# Output of a DFT surrogate for materials that may not exist

InGa7N8 in F-43m, #216, Mg_In center / ML-DD-RSH-CAM (remark: further charges may be stable) / (−/0) charge transition level below the CBM: 2.4 eV
BiSb3O9 in P21/m, #11, Ni_Sb center / ML-r²SCAN with HSE06 band edges (remark: further charges may be stable) / (−/0) charge transition level below the CBM: 2.6 eV
SnCaF6 in R-3, #148, S_F center / ML-HSE06 (remark: further charges may be stable) / (−/0) charge transition level below the CBM: 2.4 eV
InPS4 in I-4, Mg on In's site / ML-r²SCAN with HSE06 band edges (remark: further charges may be stable) / (−/0) charge transition level below the CBM: 2.9 eV
Ca9TeMo2N12 in Imma, #74, Ca_Te center / ML-HSE06 (remark: further charges may be stable) / (−/0) charge transition level below the CBM: 2.0 eV
LiGe3AsTe5 in R3m, As vacancy / ML-HSE06 (remark: further charges may be stable) / (−/0) charge transition level below the CBM: 0.6 eV
HgCuAgSiSe4 in I-4, #82, Ag_Hg center / ML-r²SCAN with HSE06 band edges (remark: further charges may be stable) / (−/0) charge transition level below the CBM: 0.8 eV
Zn2CdMgTe4 in I-42m, #121, Rh_Zn center / ML-r²SCAN+rVV10 with HSE06 band edges (remark: further charges may be stable) / (−/0) charge transition level below the CBM: 0.9 eV
ZnSe in P63mc, Li on Zn's site / ML-DD-RSH-CAM (remark: further charges may be stable) / (−/0) charge transition level below the CBM: 2.5 eV
Sn2Zn2As3P in C2, #5, Li_Zn center / ML-DD-RSH-CAM (remark: further charges may be stable) / (−/0) charge transition level below the CBM: 1.0 eV
HfP2S6 in Fdd2, #43, O_S center / ML-r²SCAN+rVV10 with HSE06 band edges (remark: further charges may be stable) / (−/0) charge transition level below the CBM: 0.3 eV
Cu2BeSiTe4 in I-4, Si on Be's site / ML-DD-RSH-CAM (remark: further charges may be stable) / (−/0) charge transition level below the CBM: 0.1 eV
Ga4InSb5 in Imm2, #44, Sn_In center / ML-HSE06 (remark: further charges may be stable) / (−/0) charge transition level below the CBM: 0.0 eV
La4Zr3O12 in P1, Hf on La's site / ML-r²SCAN with HSE06 band edges (remark: further charges may be stable) / (−/0) charge transition level below the CBM: 0.5 eV
Al7ScN8 in Cm, #8, Mn_Sc center / ML-r²SCAN with HSE06 band edges (remark: further charges may be stable) / (−/0) charge transition level below the CBM: 2.5 eV
HfCa2O4 in Pbam, #55, N_O center / ML-r²SCAN with HSE06 band edges (remark: further charges may be stable) / (−/0) charge transition level below the CBM: 3.4 eV